Calculated results with some random noise added

1. α-Al2O3 [R-3c, No. 167], (Y_Al + C_O) complex: approximate HSE (remark: C_O–Y_Al(+4) may not be converged; the host may rearrange around C_O–Y_Al(+4)) ε(3+/4+) − Ev 1.91 eV
2. GaAs, (V_Ga + Sn_Ga) complex: approximate HSE (remark: Sn_Ga–v_Ga can rearrange into a lower defect) ε(2-/-) − Ev 0.57 eV
3. 4H-SiC [P63mc, No. 186], (O_C + As_Si) complex: approximate HSE ε(+/2+) − Ev 0.9 eV
4. InGaZnO4 [P2/m, No. 10], (V_Zn + V_O) complex, atomically ordered alloy: approximate HSE (remark: at or just beyond a band edge in HSE06) ε(2-/0) − Ev 3.23 eV
5. alpha-quartz SiO2, Al_Si defect: approximate HSE ε(0/+) − Ev 0.25 eV
6. C [Fd-3m, No. 227], (V_C + Mg_C) complex: approximate HSE (remark: Mg_C–v_C(-3) may not be converged) ε(3-/2-) − Ev 3.89 eV
7. cubic Y2O3 [Ia-3], F on O's site next to Ge on Y's site: approximate HSE ε(0/2+) − Ev 3.28 eV
8. Si, (Pt_Si + N_Si) complex: approximate HSE (remark: N_Si–Pt_Si(-1) has rearranged away from the named sites) ε(-/+) − Ev 0.1 eV